crystal	symmetry	system	functional	remark	transition level above valence band (+1/0) [eV]
C7H10O5	P1	interstitial O	ML-r2SCAN with HSE06 band edges	further charges may be stable	0.75
MgCoO4·H2O	#2	Mg self-interstitial (Mg_i)	ML-HSE	further charges may be stable	2.35
BaBeSe4Si	#40	substitutional K on the Ba site (KBa)	ML-DD-RSH-CAM	further charges may be stable	0.27
Ge8SeTe7	#160	substitutional Al on the Ge site (AlGe)	ML-r2SCAN+rVV10 with HSE06 band edges	further charges may be stable	0.29